formula	symmetry	system	method	remark	result
Ca₄Ag₄BAs₃S₁₂	#146	Cl(S) defect	an ML model of the study of a defect (r²SCAN, against HSE06's band edges, with one trapped carrier's self-interaction removed)	further charges may be stable	defect's formation energy in mid-gap, under the growth that favours it 1.25 eV
amorphous magnesium hafnium silicon titanium oxide (Mg₀.₆₇Hf₀.₁₅Si₀.₁₄Ti₀.₀₄O₁.₃₃)	-	-	ML-r²SCAN+rVV10	a learned potential made the glass	Young's modulus 125 GPa
junction between SiGe (96.875% Ge) and SiSn (3.125% Sn) (substrate: In₀.₃₁₂₅Al₀.₂₅Ga₀.₄₃₇₅As(110))	-	-	ML-HSE06 + spin-orbit coupling	this method failed a lab check	hole barrier from the first layer into the second 0.51 eV
K2Rb3Rh5Se5S5	R3m	neutral Rb vacancy, Rb-rich	ML-r²SCAN+rVV10	-	formation energy 2.40 eV
(021)-oriented Ti₂MgN surface	#63	-	ML-r2SCAN	-	surface energy 1.71 J/m2
Os(0001) contact to ML PbI₂	-	-	ML-r²SCAN+rVV10 with HSE06 band edges	this method failed a lab check	electron barrier 0.24 eV
(110)-oriented SrCaGa₃ surface	#63	-	ML-r2SCAN	-	surface energy 0.88 J/m2
fcc Cu(111) with a tetragonal Ba₂ZrO₄(001) overlayer	-	-	ML-r²SCAN+rVV10	this method failed a lab check	work of separation 0.93 J/m²
Hf₂Ta₅Nb₉Ir	#139	-	ML-r2SCAN	-	predicted band gap 0.00 eV
(120)-oriented LuAlN₂ surface	#33	-	ML-r2SCAN	-	surface energy 1.80 J/m2
Co3RuSi8	Pm-3m	-	ML-r2SCAN	-	predicted band gap 0.00 eV
a-IGZO (Zn:In:Ga = 80:13:7)	-	-	ML-r²SCAN+rVV10	a learned potential made the glass	formation energy -1.60 eV/atom